Estimated by a model fitted to DFT

{"formula": "orthorhombic CaAg(111)/CrB-type NiB(010)", "xc": "estimated r2SCAN+rVV10", "ideal work of separation [J/m²]": 2.3}
{"formula": "tetragonal BaNb4O6(001)/tetragonal Pd4Se(001)", "xc": "estimated r2SCAN+rVV10", "ideal work of separation [J/m²]": 1.73}
{"formula": "cubic SrN2O6(110)/cubic SrTiO3(110)", "xc": "estimated r2SCAN+rVV10", "ideal work of separation [J/m²]": 0.73}
{"formula": "hexagonal close-packed Os(10-11)/hexagonal LaCu2(0001)", "xc": "estimated r2SCAN+rVV10", "ideal work of separation [J/m²]": 4.18}
{"formula": "cubic ScPt(110)/trigonal Tm2O2S(0001)", "xc": "estimated r2SCAN+rVV10", "remark": "this method failed a lab check: work of separation", "ideal work of separation [J/m²]": 2.06}
{"formula": "rhombohedral B6As(01-12)/trigonal La2O2S(0001)", "xc": "estimated r2SCAN+rVV10", "ideal work of separation [J/m²]": 1.62}
{"formula": "In(101) coating on V2O5(001)", "xc": "estimated r2SCAN+rVV10", "remark": "this method failed a lab check: a work of adhesion's change between two substrates", "ideal work of separation [J/m²]": 0.85}
{"formula": "α-Ti3SiC2(0001)/orthorhombic Cu3Sn(100)", "xc": "estimated r2SCAN+rVV10", "ideal work of separation [J/m²]": 3.59}
{"formula": "CrB-type NiB(010)/orthorhombic BaPd(010)", "xc": "estimated r2SCAN+rVV10", "ideal work of separation [J/m²]": 1.35}
{"formula": "α-Co2Si(101)/TiSi2(001) [Cmcm]", "xc": "estimated r2SCAN+rVV10", "ideal work of separation [J/m²]": 4.31}
{"formula": "trigonal Sc2C(0001)/rhombohedral NiS(10-11)", "xc": "estimated r2SCAN+rVV10", "ideal work of separation [J/m²]": 3.58}
{"formula": "bcc Cr(100)/tetragonal Ta4N5(001)", "xc": "estimated r2SCAN+rVV10", "ideal work of separation [J/m²]": 3.96}
{"formula": "Pm-3m TaIr3(110) on Pm-3n V3Sb(110)", "xc": "estimated r2SCAN+rVV10", "ideal work of separation [J/m²]": 6.84}
{"formula": "tetragonal Bi2O2Te(103)/cubic SiGe(110)", "xc": "estimated r2SCAN+rVV10", "ideal work of separation [J/m²]": 1.42}
{"formula": "I4/mmm HfH2(112) on Pm-3m Ti3AlN(110)", "xc": "estimated r2SCAN+rVV10", "ideal work of separation [J/m²]": 3.27}
{"formula": "P63/mmc Zr2InN(10-10) on Fm-3m Ni(100)", "xc": "estimated r2SCAN+rVV10", "ideal work of separation [J/m²]": 2.64}